Throughout this document, values are a machine-learned model's estimates of what the named functional would produce, not calculations or measurements. Some random noise has been added.

As for a vacancy–bismuth defect pair (v_Se–Bi_Se) in zinc-blende ZnSe (#216), the binding energy of the complex for neutral pair from neutral constituents (positive if bound) with surrogate HSE comes out at 1.94 eV.
Result for a vacancy of Si next to interstitial Ti in diamond cubic Si (Fd-3m), surrogate HSE level, binding energy for neutral pair from neutral constituents (positive if bound): about 3.19 eV.
Note that the surrogate r²SCAN segregation energy (energy change on moving the dopant from inside the semiconductor to its most stable interface site) for an extra Ru atom between lattice sites where Zr2Ag meets Si(100) (remark: an idealized interface) is -2.6 eV.
For a single Be atom replacing Si where Zn meets Si(110) (remark: an idealized interface), the segregation energy (final minus initial energy as the dopant leaves the semiconductor interior for the best interface site) at the surrogate r²SCAN level of theory is -1.79 eV.
With the surrogate HSE functional, the E_bind (neutral defects, positive means attraction) for the Ta_Ge–Mo_i pair in diamond-cubic Ge works out to 1.57 eV.
The surrogate r²SCAN number for the relaxed work of separation of the Mo(110)/orthorhombic perovskite-structured LaScO3(010) interface after the addition of 3.1e14 C atoms per square centimetre (remark: not checked against measurements) is 1.03 J/m^2.
The predicted dopant segregation energy for one Fe atom in an interstitial position at the interface between amorphous Hf0.5Zr0.5O1.45N0.36 and Si(100) (remark: an idealized interface; a learned potential made the glass), using surrogate r²SCAN, is -0.3 eV.
Checked the surrogate HSE binding energy for neutral pair from neutral constituents (isolated defects minus complex) for a complex of zinc-site arsenic and zinc-site chromium in zinc selenide and got about 0.9 eV.
Applied to the Ag_i–La_W center in 2H-Se2W (P6_3/mmc), surrogate HSE gives the binding energy (positive if they attract) (between neutral defects) as 2.1 eV.
Note that the surrogate r²SCAN segregation energy (final minus initial energy as the dopant leaves the semiconductor interior for the best interface site) for Hf3Ge2 (U3Si2 type) on Si(100) with B on a host lattice site at the interface (remark: an idealized interface) is -1.6 eV.
The incremental interstitial binding energy that surrogate HSE assigns to one Mn atom in an interstitial position attached to the vacancy-dopant cluster TeV in Ge (germanium) (remark: all defects neutral) is about 2.97 eV.
Checked the surrogate r²SCAN interfacial segregation energy for an interstitial Pt atom where CaGe2 meets Si(111) (remark: an idealized interface) and got -1.1 eV.
Property: segregation energy (energy change on moving the dopant from inside the semiconductor to its most stable interface site); system: the Si-on-Ge substitution at the junction of RhSi and Ge(110) (remark: an idealized interface); surrogate r²SCAN value: -0.4 eV.
Note that the surrogate r²SCAN segregation energy (negative when the best interface site is more stable than a site inside the semiconductor) for the amorphous Ba0.8La0.2O1.1/Si(100) interface with Na at an interstitial site (remark: an idealized interface; a learned potential made the glass) is -2.32 eV.
Method: surrogate r²SCAN; property: film-substrate work of separation (including relaxation, with the impurity remaining on the surface where it is more stable); structure: MnP-structured NiSi(011) coated with In(101), with 6.0e14 B atoms per square centimetre at the boundary (remark: not checked against measurements); value: 1.01 J/m^2.
